Surrogate-model predictions

the fcc Cu(110)/chalcopyrite CuBS2(103) interface was studied in ML-estimated r2SCAN+rVV10 (remark: this method failed a lab check: work of separation), where its work per unit area to separate the interface into two free surfaces equals 1.53 J/m^2.
Fddd TiSi2(010) on Pm-3m YZn(100) was studied in ML-estimated r2SCAN+rVV10, where its work per unit area to separate the interface into two free surfaces equals 3.08 J/m^2.
Within ML-estimated r2SCAN+rVV10, the β-Mn-type Mo3Al2C(110)/cubic Nb3Al2C(110) interface is found to have a work per unit area to separate the interface into two free surfaces of 5.08 J/m^2.
Within ML-estimated r2SCAN+rVV10, Pnma SrZrO3(010) on Fm-3m MgO(100) is found to have a work per unit area to separate the interface into two free surfaces of 2.02 J/m^2.
Within ML-estimated r2SCAN+rVV10, the cubic TaC(100)/tetragonal Mo5Si3(100) interface is found to have a work per unit area to separate the interface into two free surfaces of 3.42 J/m^2.
the hexagonal TiSe(10-10)/β-Li3Sb(110) interface was studied in ML-estimated r2SCAN+rVV10 (remark: this method failed a lab check: work of separation), where its work per unit area to separate the interface into two free surfaces equals 1.08 J/m^2.
Within ML-estimated r2SCAN+rVV10, the orthorhombic PtGe(001)/tetragonal BaSe3(100) interface (remark: this method failed a lab check: work of separation) is found to have a work per unit area to separate the interface into two free surfaces of 0.72 J/m^2.
the TaN(10-11) [P-6m2]/tetragonal TaO2(100) interface was studied in ML-estimated r2SCAN+rVV10, where its work per unit area to separate the interface into two free surfaces equals 2.7 J/m^2.
Within ML-estimated r2SCAN+rVV10, the face-centered cubic Au(100)/hexagonal Hf5Al3N(10-10) interface is found to have a work per unit area to separate the interface into two free surfaces of 3.72 J/m^2.
the tetragonal CuAl2(110)/tetragonal AgInS2(110) interface was studied in ML-estimated r2SCAN+rVV10 (remark: this method failed a lab check: work of separation), where its work per unit area to separate the interface into two free surfaces equals 1.29 J/m^2.
the tetragonal Cs2HgO2(101)/cubic TlBr(110) interface was studied in ML-estimated r2SCAN+rVV10, where its work per unit area to separate the interface into two free surfaces equals 0.44 J/m^2.
Within ML-estimated r2SCAN+rVV10, the tetragonal HfH2(112)/tetragonal BaHI(001) interface (remark: this method failed a lab check: work of separation) is found to have a work per unit area to separate the interface into two free surfaces of 0.42 J/m^2.
Within ML-estimated r2SCAN+rVV10, the orthorhombic Y4C5(100)/PuBr3-type DyCl3(001) interface (remark: this method failed a lab check: work of separation) is found to have a work per unit area to separate the interface into two free surfaces of 1.17 J/m^2.
the hexagonal MoP(10-11)/orthorhombic Pd7Se4(010) interface was studied in ML-estimated r2SCAN+rVV10, where its work per unit area to separate the interface into two free surfaces equals 2.83 J/m^2.
Within ML-estimated r2SCAN+rVV10, the rock-salt NbN(100)/orthorhombic Sr2Ge(100) interface (remark: this method failed a lab check: work of separation) is found to have a work per unit area to separate the interface into two free surfaces of 0.79 J/m^2.
the tetragonal Hf2Ge(101)/tetragonal ZnGa2S4(100) interface was studied in ML-estimated r2SCAN+rVV10 (remark: this method failed a lab check: work of separation), where its work per unit area to separate the interface into two free surfaces equals 1.52 J/m^2.
Within ML-estimated r2SCAN+rVV10, the full-Heusler Co2MnSn(100)/rhombohedral RbDyO2(0001) interface (remark: this method failed a lab check: work of separation) is found to have a work per unit area to separate the interface into two free surfaces of 0.51 J/m^2.
Within ML-estimated r2SCAN+rVV10, Fm-3m Ag(110) on Im-3m Ir3Ge7(110) is found to have a work per unit area to separate the interface into two free surfaces of 1.86 J/m^2.
the full-Heusler Co2FeAl(110)/MgCu2-type YPt2(110) interface was studied in ML-estimated r2SCAN+rVV10, where its work per unit area to separate the interface into two free surfaces equals 3.39 J/m^2.
Within ML-estimated r2SCAN+rVV10, the tetragonal CoSn2(100)/face-centered cubic Au(111) interface is found to have a work per unit area to separate the interface into two free surfaces of 1.79 J/m^2.
Fm-3m KH(100) on Fm-3m NaBr(110) was studied in ML-estimated r2SCAN+rVV10, where its work per unit area to separate the interface into two free surfaces equals 0.32 J/m^2.
Within ML-estimated r2SCAN+rVV10, the hexagonal TaSi2(10-10)/tetragonal HfSiS(001) interface is found to have a work per unit area to separate the interface into two free surfaces of 1.47 J/m^2.
the TiO2(100) [P4_2/mnm]/tetragonal AgInSe2(101) interface was studied in ML-estimated r2SCAN+rVV10, where its work per unit area to separate the interface into two free surfaces equals 0.37 J/m^2.
the cubic BaSnO3(110)/orthorhombic GdAlO3(100) interface was studied in ML-estimated r2SCAN+rVV10, where its work per unit area to separate the interface into two free surfaces equals 2.06 J/m^2.